Surrogate-model predictions

* Cu(111) on Nb3Au(110): ML-estimated r²SCAN+rVV10 work of separation (WoS) 3.7 J/m2
* P-3m1 Ge2As2Te5(0001) on P-3m1 SrMg2Bi2(0001): ML-estimated r²SCAN+rVV10 work of separation (WoS) 0.51 J/m2
* LiPb(10-11) on Ta2Si(101): ML-estimated r²SCAN+rVV10 work of separation (WoS) 2.03 J/m2
* LuIr2(111) on Ta2Te3(20-1): ML-estimated r²SCAN+rVV10 work of separation (WoS) 1.56 J/m2
* cubic ZrO2(111) on Ba3P2O8(0001): ML-estimated r²SCAN+rVV10 work of separation (WoS) 0.52 J/m2
* LiTl(111) on WS2(0001): ML-estimated r²SCAN+rVV10 (remark: this method failed a lab check: work of separation) work of separation (WoS) 0.68 J/m2
* Sr3V2O8(0001) on BeO(0001)B: ML-estimated r²SCAN+rVV10 work of separation (WoS) 2.04 J/m2
* Ir(111) on ZrNi3(10-11): ML-estimated r²SCAN+rVV10 work of separation (WoS) 4.84 J/m2
* TiAlN2(001) [rock salt (100)] on KYS2(10-14): ML-estimated r²SCAN+rVV10 (remark: this method failed a lab check: work of separation) work of separation (WoS) 0.87 J/m2
* Be(0001) bonded to β-YF3-type YF3(111): ML-estimated r²SCAN+rVV10 (remark: this method failed a lab check: a work of adhesion's change between two substrates) interfacial cleavage energy 0.51 J/m2
* P4/mbm Ta3B2(100) on Fm-3m LiF(100): ML-estimated r²SCAN+rVV10 (remark: this method failed a lab check: work of separation) work of separation (WoS) 0.75 J/m2
* Nb(110) bonded to orthorhombic perovskite-type LaGaO3(010): ML-estimated r²SCAN+rVV10 (remark: this method failed a lab check: a work of adhesion's change between two substrates) interfacial cleavage energy 3.42 J/m2
* Li3N(10-10) on Ba3TiS5(001): ML-estimated r²SCAN+rVV10 work of separation (WoS) 0.56 J/m2
* CaTi2O4(001) on Ti3O(0001): ML-estimated r²SCAN+rVV10 work of separation (WoS) 2.96 J/m2
* KHoS2(0001) on MgAl2Se4(0001): ML-estimated r²SCAN+rVV10 work of separation (WoS) 0.2 J/m2
* AuZn(100) on TaSi2(0001): ML-estimated r²SCAN+rVV10 work of separation (WoS) 2.67 J/m2
* TiSi2(111) (Fddd) on PaN(111): ML-estimated r²SCAN+rVV10 work of separation (WoS) 3.25 J/m2
* SiTe2(01-11) on ZrRu(110): ML-estimated r²SCAN+rVV10 work of separation (WoS) 2.67 J/m2
* Pm-3m NbIr3(111) on Fm-3m CoSi2(110): ML-estimated r²SCAN+rVV10 work of separation (WoS) 4.67 J/m2
* ZrSi2(010) on BaNb7O9(001): ML-estimated r²SCAN+rVV10 work of separation (WoS) 1.9 J/m2
* Pm-3m LaSn3(110) on Im-3m Ta(100): ML-estimated r²SCAN+rVV10 work of separation (WoS) 3.19 J/m2
* HfMo2(110) on LaRh2(110): ML-estimated r²SCAN+rVV10 work of separation (WoS) 5.1 J/m2
* cubic Pr2O3(110) on LaGaO3(001): ML-estimated r²SCAN+rVV10 work of separation (WoS) 1.63 J/m2
* BeSiN2(010) on TiO2(110) (P42/mnm): ML-estimated r²SCAN+rVV10 work of separation (WoS) 1.08 J/m2